Estimates, from a fitted model

For each compound: ML-estimated energy gap [eV]; ML-estimated shear modulus [GPa]
NaBiH2O3 is 3.50 17.5
FeCuS [Pbca] is 0.88 39.7
BiF0.29Br0.71 is 0.52 9.5
RbLa0.85Pr0.15S2 is 3.65 22.4
Zr0.2Hf0.8Se2 is 1.04 23.3
Al2Ag2TeS3 is 2.88 19.3
Sn2SbS1.72Se0.28I3 is 1.57 10.0
Mg2.94Hg0.06CdSe4 is 3.11 15.9
Sr0.1Pb0.9Se is 0.43 26.1
Na4BeAs2 is 1.56 12.7
CsSb4Se6 is 1.24 12.6
BaCuOF is 3.11 22.0
Cl3Cu2Rb is 4.14 8.3
BeCN2 is 4.99 57
Cs0.95Rb0.05NbS2O9 [Pnma] is 3.59 18.4
Tl2SBr4I2 is 1.98 7.4
Ba3Ho4S9 is 2.85 32.5
Be0.5Zn2.5Sb2 [P-3m1] is 0.47 22.7
CsTbSe2 is 2.93 22.9
Ba0.7Sr0.3ZnGeSe4 is 2.43 17.7
Ge0.95Pb0.05O2 is 3.99 71
Na0.5GePb1.75O0.2S3.8 is 2.13 16.0
Sc2Se2S is 1.66 36.1
Na0.3Cs0.7AlTiO4 is 4.79 29.1
LiCu3Ti0.85V0.15Te4 is 1.10 15.9
Co0.57Zn0.43O is 2.75 60
BiOSr3 is 0.92 32.9
Mg3Sb1.8Bi0.2 is 0.58 15.3
CrF7NaSc is 4.33 32.3
Ga2SnGeSe6 is 1.74 16.6
Sr2.94Ca0.06SbN is 1.16 39.6
Sc1.9Fe0.1O3 is 4.13 82